Estimated by a model fitted to DFT

With ML-estimated r2SCAN+rVV10, we obtain for the hexagonal MoN(11-20)/cubic RhSi(111) interface a work of separation W_sep of 3.5 J m⁻².
With ML-estimated r2SCAN+rVV10, we obtain for the α-Li3N(11-20)/orthorhombic Ge2ON2(110) interface a work of separation W_sep of 2.78 J m⁻².